ML-r2SCAN predicts that Ba4Ca14Ga12Fe35 (space group Cmcm) has a lightness in the CIE L*a*b* color space of 76.
ML-r2SCAN gives Ta₃Zn₃Co₁₃Pt₅ (space group R3̄m, no. 166) a lightness in the CIE L*a*b* color space of 81.
ML-r2SCAN gives La12Co5Ga (space group Immm) a lightness in the CIE L*a*b* color space of 81.
ML-r2SCAN gives Zn12Cs3Al (space group P4/mmm) a lightness in the CIE L*a*b* color space of 82.
ML-r2SCAN gives SrVGa₂ (space group Cmcm, no. 63) a lightness in the CIE L*a*b* color space of 75.
ML-r2SCAN gives Sc₁₅Fe₂₀Ni₂Rh₃ (space group C2, no. 5) a lightness in the CIE L*a*b* color space of 78.
ML-r2SCAN predicts that RhSi4 (space group Pnnm) has a lightness in the CIE L*a*b* color space of 76.
ML-r2SCAN gives YScZn₂ (space group Fm3̄m, no. 225) a lightness in the CIE L*a*b* color space of 74.
ML-r2SCAN gives V₄CRh₂N (space group Imm2, no. 44) a lightness in the CIE L*a*b* color space of 84.
ML-r2SCAN gives Sr₂Zn₂GeSi (space group P4mm, no. 99) a lightness in the CIE L*a*b* color space of 78.
ML-r2SCAN predicts that Pd₂PtCu₄ (space group R3̄m, no. 166) has a lightness in the CIE L*a*b* color space of 84.
ML-r2SCAN gives La₂Cu₃InAl₄ (space group P4̄m2, no. 115) a lightness in the CIE L*a*b* color space of 78.
ML-r2SCAN gives ZrCuGaAl (space group Pmmm, no. 47) a lightness in the CIE L*a*b* color space of 74.
ML-r2SCAN gives Y₁₆Cu₃Sn₁₀S (space group Cmce, no. 64) a lightness in the CIE L*a*b* color space of 73.
ML-r2SCAN predicts that V₂Ni (space group P6̄2m, no. 189) has a lightness in the CIE L*a*b* color space of 82.
ML-r2SCAN predicts that Sc2InRu (space group P21/m) has a lightness in the CIE L*a*b* color space of 78.